| Formula | Theory | Remark | Formation energy per atom (ΔE$_f$) [eV per atom] |
|---|---|---|---|
| amorphous Ge$_{0.32}$As$_{0.29}$Se$_{0.22}$Si$_{0.17}$ | ML-r2SCAN+D3 | a learned potential made the glass | -0.03 |
| amorphous silicon tantalum titanium oxynitride (Si$_{0.84}$Ta$_{0.1}$Ti$_{0.06}$O$_{1.367}$N$_{0.456}$) | ML-r2SCAN | a learned potential made the glass | -2.37 |
| amorphous Se$_{0.72}$Sb$_{0.24}$Ga$_{0.04}$ | ML-r2SCAN+D3 | a learned potential made the glass | -0.12 |
| amorphous Se$_{0.37}$Ge$_{0.24}$S$_{0.15}$Si$_{0.12}$As$_{0.12}$ | ML-r2SCAN+D3 | a learned potential made the glass | -0.22 |
| amorphous Ge38Sb24Te32S6 | ML-r2SCAN+D3 | a learned potential made the glass | 0.04 |
| amorphous silicon aluminum oxynitride (Si$_{0.73}$Al$_{0.27}$O$_{0.972}$N$_{0.596}$) | ML-r2SCAN | a learned potential made the glass | -2.16 |
| amorphous Si$_{0.67}$Sc$_{0.22}$Mg$_{0.11}$O$_{1.78}$ | ML-r2SCAN | a learned potential made the glass | -3.07 |
| amorphous Si47Y39Al14 oxynitride with 20% N | ML-r2SCAN | a learned potential made the glass | -2.90 |